Estimated by a model fitted to DFT

Q: What does ML-HSE06 give for an O-on-As substitution neighboring a Ga monovacancy in CuAu-type In0.5Ga0.5As (an ordered alloy) (remark: shallow levels aren't counted)?
A: The (−/2−) defect level above the top of the valence band is 0.36 eV.